KBiP2Se6 [P3221, No. 154] was studied in ML-r2SCAN+rVV10, where its G equals 9.7 GPa.

Within ML-r2SCAN with HSE06's shift, Te-Sb-Ge glass (27 at.% Sb and 12 at.% Ge, balance Te) (remark: a learned potential made the glass; this method failed a lab check) is found to have a predicted Tauc optical gap of 0.61 eV.